# Properties predicted by machine learning (not calculations)

When Zr3Cu (Imma) is calculated with ML-DFT (r2SCAN), the estimated band gap is 0.00 eV.
When C$_{18}$H$_{18}$FNO (P$\bar{1}$) is calculated with ML-r2SCAN+rVV10, the hole mass is 10.7 m_e.
We ran ML-DFT (r2SCAN) on Al$_{2}$NdLaO$_{6}$ (Pmn2$_{1}$) (remark: 4f levels left out) and found that its estimated band gap is 4.84 eV.
When Pt and Co on each other's sites in AuRhPtCo$_{2}$Zn$_{2}$ (P4mm) (charge: 0) is calculated with ML-DFT (r2SCAN), the energy to exchange two nearby atoms is 0.04 eV.